Estimates from a network trained on simulations (not simulated directly)

When intermetallic Nb<sub>2</sub>Bi (space group #140) is calculated with ML-r2SCAN, the formation energy is 0.1 eV/atom.
When the (01-13) face of RbCu<sub>3</sub>Te<sub>2</sub> (rubidium copper telluride) (space group #164) (from the bulk band edges) is calculated with ML-r2SCAN, the ionization energy is 4.1 eV.
When La<sub>2</sub>Mg<sub>2</sub>SbRh<sub>2</sub> (space group #13) is calculated with ML-r2SCAN, the formation energy is -0.8 eV/atom.
We ran ML-r2SCAN on the (12-31) surface of Nb2Cu12As7 (space group P-6) and found that its surface energy is 0.7 J/m2.